NiPd₃O₈ (nickel palladium oxide) (space group R3̄m, no. 166) by ML-r2SCAN+U → high-frequency dielectric constant ε∞ 9.0
CaMg2 on H-terminated diamond(001) by ML-r2SCAN with HSE06 band edges (remark: this method failed a lab check) → n-type barrier height 3.94 eV
SrAl2S4 (space group Fddd), Al vacancy by ML-HSE06 hybrid DFT (remark: further charges may be stable) → trap level Et − Ev (0/-1) 1.69 eV
Mg₇NiBi₁₆O₄₈ (magnesium nickel bismuth oxide) (space group P321, no. 150), T = 300 K by ML-r2SCAN meta-GGA → κL (isotopically pure) 5.7 W/(m K)
film of a-Nb₀.₉Y₀.₁O₂.₄ on GaN by ML-r2SCAN with hybrid band edges (remark: a learned potential made the glass; this method failed a lab check) → electron barrier from the semiconductor into the insulator 0.85 eV
Rh-Fe-Mg compound RhFe₂Mg (space group Pnma, no. 62) by ML-r2SCAN meta-GGA → E_form -0.11 eV/atom
Ag2HgSiSeS3 (space group Pc) by ML-r2SCAN meta-GGA → high-frequency dielectric constant ε∞ (r2SCAN) 6.99
Ba6TiSe8 (space group Fm-3m) by ML-G0W0 with spin-orbit coupling → estimated E_gap 2.48 eV
Hg(HSO₄)₂·H₂O (space group P2₁/c, no. 14) by ML-r2SCAN+U+rVV10 → shear modulus 13.4 GPa
GaN(101̄0)–CuZn(110) interface by ML-r2SCAN+rVV10 (remark: this method failed a lab check) → ideal work of separation 1.78 J m-2
Ag₄P₂S₇ (space group C2/c, no. 15), N-on-S substitution by ML-r2SCAN with HSE06 band edges (remark: further charges may be stable) → trap level Et − Ev (0/-1) 0.39 eV
a-Se₀.₈Zn₀.₂ by ML-r2SCAN+rVV10 (remark: a learned potential made the glass) → energy of formation from the elements -0.17 eV/atom
CaInGa (space group P-6m2), (11-24) surface by ML-RPBE → ΔE_CO* (RPBE) -0.51 eV
a-Ta₀.₄₂Ti₀.₃₉Nb₀.₁₃Si₀.₀₆O₂.₂₇₅ by ML-r2SCAN+rVV10 (remark: a learned potential made the glass) → elastic modulus (E) 93 GPa
BaCdSe₂ (barium cadmium selenide) (space group Pnma, no. 62) by ML-r2SCAN and r2SCAN+rVV10 → high-frequency dielectric constant ε∞ 6.29
W, Ru as a dilute alloying solute by ML-r2SCAN meta-GGA → dissolution energy from the elemental solute 0.86 eV
Mg3CoSe4 (space group P-43m) by ML-r2SCAN+rVV10 → direction-averaged coefficient of linear thermal expansion (CLTE) at 300 K 5.2 ppm/°C
MgV₂O₆(001)/YCrO₃(110) by ML-r2SCAN+rVV10 with HSE06 band edges → hole barrier from the film into the substrate -1.25 eV
Y₄Rh₇Ge₆ (yttrium rhodium germanide) (space group Im3̄m, no. 229), neutral Ge monovacancy, Ge-rich limit by ML-r2SCAN meta-GGA → defect formation energy 2.89 eV
P3221 SiO2(10-10) on Pnna GeAsSe(001) by ML-r2SCAN+rVV10 with HSE06 band edges → hole barrier from the film into the substrate -2.79 eV
Pd₃Ge₂ (palladium germanide) (space group Cmcm, no. 63), (001) slab by an ML model of the study of adsorption in HSE06 (starting from r2SCAN's structures) → HSE06 adsorption energy of CO -0.79 eV
LaScTeSe₅ (space group C2, no. 5) by ML-r2SCANh (remark: without LO-TO splitting) → ω_max(Γ) 249 cm-1
interface of BaTiO₃ with PbTiO₃, strained to Sr₀.₅Pb₀.₅Zr₀.₂₅Sn₀.₇₅O₃ (001) by an ML model of a dielectric-dependent hybrid + SOC (remark: this method failed a lab check) → hole barrier from the first layer into the second layer -0.74 eV
AgPSe₃ (space group C2/m, no. 12) by ML-HSE06 hybrid DFT → high-frequency dielectric constant ε∞ 7.80
VPdPtAu (space group P4mm) by ML-r2SCAN meta-GGA → estimated E_gap 0.00 eV
AlSF (space group P2/m), (101) surface, from the bulk band edges by ML-r2SCAN meta-GGA → E_vac − E_VBM 7.96 eV
ZnMo2W3O16 (space group P4/ncc) by ML-r2SCAN meta-GGA → total (electronic + ionic) dielectric constant 31.6
K₇BaTe₄Pb₄O₂₄ (space group Pm3̄m, no. 221), neutral O monovacancy, O-rich limit by ML-r2SCAN meta-GGA → defect formation energy 0.83 eV
W-Al compound W₅Al (space group Cmmm, no. 65), (110) slab by ML-r2SCAN meta-GGA → workfunction 4.48 eV
YFeSi₃ (yttrium iron silicide) (space group I4mm, no. 107), (110) slab by ML-DFT (PBEsol) → workfunction 4.19 eV
TiCuO₃ (titanium copper oxide) (space group R3̄, no. 148) by ML-HSE06 hybrid DFT → estimated E_gap 3.36 eV
MgCaPtO₃ (magnesium calcium platinum oxide) (space group Pnma, no. 62) by ML-r2SCAN meta-GGA → bulk elastic modulus 134 GPa